Machine-learning estimates, not calculations

ML-estimated r2SCAN+rVV10 run on titanium(0001)/N-terminated tungsten carbide-structured tantalum nitride (10−12) interface (remark: this method has passed no lab check, and failed one on pairs that react) finished: work of separation W_sep = 4.83 J m-2
ML-estimated r2SCAN+rVV10 run on Tl(0001) on Ta2C(01−12) (anti-CdI2 structure) (remark: this method has passed no lab check, and failed one on pairs that react) finished: work of separation W_sep = 2.09 J m-2
ML-estimated r2SCAN+rVV10 run on tetragonal zirconium monosulfide (001) with a tetragonal titanium diantimonide (112) overlayer finished: work of separation W_sep = 0.59 J m-2
ML-estimated r2SCAN+rVV10 run on cerium(111)/C54-structured titanium disilicide (010) interface (remark: this method has passed no lab check, and failed one on pairs that react) finished: work of separation W_sep = 2.94 J m-2
ML-estimated r2SCAN+rVV10 run on Fm-3m Cs2SnCl6(100) on Fd-3m C(100) finished: work of separation W_sep = 0.17 J m-2
ML-estimated r2SCAN+rVV10 run on 1:2 ordered perovskite barium magnesium niobate (0001) with a monoclinic molybdenum dioxide (010) overlayer (remark: this method failed a lab check: work of separation) finished: work of separation W_sep = 1.2 J m-2
ML-estimated r2SCAN+rVV10 run on Pnma NiGe(001) on P-1 HfZrO4(101) [baddeleyite (-101)] (remark: this method failed a lab check: work of separation) finished: work of separation W_sep = 1.32 J m-2
ML-estimated r2SCAN+rVV10 run on trigonal silica(10-11) with a rhombohedral RbErO2(10-14) overlayer finished: work of separation W_sep = 2.01 J m-2
ML-estimated r2SCAN+rVV10 run on Ce(001) on BeO(11−20) (wurtzite structure) (remark: this method failed a lab check: a work of adhesion's change between two substrates) finished: work of separation W_sep = 1.27 J m-2
ML-estimated r2SCAN+rVV10 run on cubic vanadium nitride (100) with an anti-ThCr2Si2-type Gd2BiO2(001) overlayer finished: work of separation W_sep = 2.41 J m-2
ML-estimated r2SCAN+rVV10 run on tetragonal diiron boride (001) with a CsCl-type TbZn(110) overlayer finished: work of separation W_sep = 3.59 J m-2
ML-estimated r2SCAN+rVV10 run on hexagonal cadmium sulfide (10-10) with an orthorhombic platinum digermanide (010) overlayer (remark: this method failed a lab check: work of separation) finished: work of separation W_sep = 0.78 J m-2